Estimates from a network trained on simulations for real and hypothetical materials (not calculations)

ScAg in contact with 3C-SiC(001) | ML-r2SCAN with HSE06 band edges (remark: this method failed a lab check) | n-type SBH 0.24 eV
GdB₆ in contact with CdSe(0001) | ML-r2SCAN with HSE06 band edges (remark: this method failed a lab check; 4f levels left out) | n-type SBH -0.45 eV
Zr₂Co in contact with ZnS(110) | ML-r2SCAN with HSE06 band edges (remark: this method failed a lab check) | n-type SBH 0.94 eV
YPb₂ in contact with c-BN(001) | ML-r2SCAN with HSE06 band edges (remark: this method failed a lab check) | n-type SBH 3.26 eV
TiNi in contact with Si(111) | ML-r2SCAN with HSE06 band edges (remark: this method failed a lab check) | n-type SBH 0.34 eV
YS in contact with AlN(0001̄) | ML-r2SCAN with HSE06 band edges (remark: this method failed a lab check) | n-type SBH 1.92 eV
CoAl in contact with ZnS(001) | ML-r2SCAN with HSE06 band edges (remark: this method failed a lab check) | n-type SBH 1.11 eV
PtSi in contact with AlSb(110) | ML-r2SCAN with HSE06 band edges (remark: this method failed a lab check) | n-type SBH 0.96 eV
ZrGa₂ in contact with InGaP₂(001) | ML-r2SCAN with HSE06 band edges (remark: this method failed a lab check) | n-type SBH 0.73 eV
ZrTe₃ in contact with 4H-SiC(0001̄) | ML-r2SCAN with HSE06 band edges (remark: this method failed a lab check) | n-type SBH 1.76 eV
Pd₂Ge in contact with AlP(110) | ML-r2SCAN with HSE06 band edges (remark: this method failed a lab check) | n-type SBH 0.84 eV
PtZn in contact with c-BN(110) | ML-r2SCAN with HSE06 band edges (remark: this method failed a lab check) | n-type SBH 2.63 eV
RhTe₂ in contact with GaN(101̄0) | ML-r2SCAN with HSE06 band edges (remark: this method failed a lab check) | n-type SBH 1.44 eV
FeB₄ in contact with Si(001), with interfacial Li | ML-r2SCAN with HSE06 band edges (remark: this method failed a lab check) | n-type SBH 0.35 eV
La₄Rh₃ in contact with AlGaN₂(0001) | ML-r2SCAN with HSE06 band edges (remark: this method failed a lab check) | n-type SBH 0.92 eV
NiP in contact with 4H-SiC(0001̄) | ML-r2SCAN with HSE06 band edges (remark: this method failed a lab check) | n-type SBH 1.22 eV
Ta₂AlC in contact with α-Ga₂O₃(0001) | ML-r2SCAN with HSE06 band edges (remark: this method failed a lab check) | n-type SBH 0.02 eV
Fe in contact with AlGaN₂(0001) | ML-r2SCAN with HSE06 band edges (remark: this method failed a lab check) | n-type SBH 1.93 eV
Ti2N on GaN(10-10) | ML-r2SCAN with HSE06 band edges (remark: this method failed a lab check) | n-type SBH 0.77 eV
LaPd₃ in contact with GaN(101̄0) | ML-r2SCAN with HSE06 band edges (remark: this method failed a lab check) | n-type SBH 1.10 eV
TiCu in contact with CdS(0001̄) | ML-r2SCAN with HSE06 band edges (remark: this method failed a lab check) | n-type SBH 0.31 eV
ErZn₁₂ in contact with Si(111) | ML-r2SCAN with HSE06 band edges (remark: this method failed a lab check; 4f levels left out) | n-type SBH 0.47 eV
Ti₂Cu₃ in contact with AlGaN₂(101̄0) | ML-r2SCAN with HSE06 band edges (remark: this method failed a lab check) | n-type SBH 1.34 eV
Ni₃B in contact with N-terminated diamond(110) | ML-r2SCAN with HSE06 band edges (remark: this method failed a lab check) | n-type SBH 2.37 eV